Estimates for ideal, clean interfaces

| Formula | Method | Remark | Work per unit area to separate the interface into two free surfaces [J m⁻²] |
|---|---|---|---|
| NaTl-type LiGa(110)/orthorhombic Fe3Al2Si4(010) junction | surrogate r2SCAN+rVV10 | - | 2.12 |
| orthorhombic CaAg(010)/tetragonal YSi2(103) junction | surrogate r2SCAN+rVV10 | - | 1.41 |
| C15 YRh2(110)/Chevrel-phase Mo3Te4(01-12) junction | surrogate r2SCAN+rVV10 | - | 1.92 |
| cubic YNiBi(110)/cubic CuCl(110) junction | surrogate r2SCAN+rVV10 | - | 1.22 |
| cubic Ni3Ge(100)/α-NdB3O6(10-1) junction | surrogate r2SCAN+rVV10 | this method failed a lab check: work of separation | 1.17 |
| P-3m1 CaCd2P2(10-11) on Ima2 Sr2In2O5(100) | surrogate r2SCAN+rVV10 | - | 1.3 |
| orthorhombic YGe(010)/L21 Co2MnAl(110) junction | surrogate r2SCAN+rVV10 | - | 2.9 |
| tetragonal GeO2(100)/SiO2(110) [I-42d] junction | surrogate r2SCAN+rVV10 | - | 1.3 |